1. O28H34N4 (space group P-1): ML-r2SCAN + SOC r²SCAN energy gap with spin-orbit interaction 2.6 eV